Within ML-HSE06 on a learned potential's paths, S vacancy diffusion in Sc₂S₃ in C2/m, No. 12 (ion charge: -2, path: the easiest) is found to have a migration barrier of 1.7 eV.
Ge₀.₇₁Ta₀.₂₉O₂.₁₄₅ glass was studied in ML-r²SCAN+rVV10 (remark: a learned potential made the glass), where its Young's modulus equals 61 GPa.
LiTaSOF₂ in P-1, No. 2 was studied in ML-HSE06, where its electronic permittivity equals 3.6.
an Ag(001)/LaPO₄(010) stack was studied in ML-r²SCAN+rVV10 with HSE06 band edges, where its electron barrier equals 3.4 eV.
Within ML-r²SCAN+rVV10, SiTaOxNy glass (Si:Ta = 62:38, O:N = 83:17) (remark: a learned potential made the glass) is found to have a density of 4.7 g/cm³.
Within ML-HSE06 with spin-orbit coupling where it matters, over all directions, Tb2ZrS5 in Pnma is found to have a mean electron effective mass of 0.7 electron masses.
The (100) surface of Ti4Nb3Ga3Fe2 in P1 was studied in ML-r2SCAN, where its work function equals 4.1 eV.
Cd₈GaSi₇Sb₁₆ in I-4, No. 82 was studied in ML-HSEsol, where its formation energy equals 0.0 eV per atom.
Within ML-r²SCAN+rVV10, LiNaReCl6 in P-31c is found to have a hole mass of 6 m_e.
the crystalline V₃WN₄/a-HfO₂ interface, with 2 O/nm² at the interface was studied in ML-r2SCAN (remark: a learned potential made the glass), where its unrelaxed work of separation equals 3.1 J/m².
VScF₆ in R-3, No. 148 was studied in ML-r2SCAN, where its formation energy equals -3.7 eV per atom.
The (103) surface plane of Sr₃Pt₄Cd₇ in Immm, No. 71 was studied in ML-r2SCAN, where its surface energy equals 0.8 J/m².
PbYAgS3 in Pnma was studied in ML-r2SCAN, where its mean electron effective mass equals 0.8 electron masses.
Within ML-HSE06+D3, Bi₂Te₃ in Pnma, No. 62 is found to have a predicted band gap of 0.9 eV.
Within ML-r²SCAN+rVV10, the Sr₂Ge(001)/NdTe(100) interface (remark: this method failed a lab check) is found to have a work of separation of 0.8 J/m².
Within ML-r²SCAN+rVV10, the (01-2) surface of CdBr3Cl2 in P-1 is found to have a surface energy of 0.2 J/m².